## Cl8Hg2Tl2Zn (space group C2/m)
ML-r²SCAN and r²SCAN+rVV10 results
α_el: 40 Å³ per formula unit

## CoLaMnO6 (space group Fmmm)
ML-r²SCAN+U results
CB1–CB2 separation within the CBM spin channel: 0.1 eV